# Neural-network predictions (not first-principles results)

crystal & space group & theory & remark & result \\
\hline
GeIr₅Y₂ & No. 55 & ML-r2SCAN meta-GGA & - & E_coh (SOC) 6.19 eV per atom \\
amorphous Al70Zr20Y7Ti3 oxide & - & ML-r²SCAN+rVV10 & a learned potential made the glass & average bond distance 1.938 angstrom \\
GaIr₆Sn₂Zn₂Zr & No. 10 & ML-r2SCAN meta-GGA & - & reflectance at 650 nm 52.4 % \\
CaInO₃ & No. 140 & ML-r2SCAN meta-GGA & - & average interband contribution to Im(ε) in the 800–2500 nm range 9.1 \\